Surrogate-model predictions

monoclinic HfO2, In atom at an interstitial site carrying total charge +1
functional: estimated r2SCAN
long-range migration barrier: 2.18 eV

ZnTe [F-43m], interstitial S diffusion, zinc-blende, charge +2
functional: estimated r2SCAN
energy barrier for diffusion (excluding formation): 0.68 eV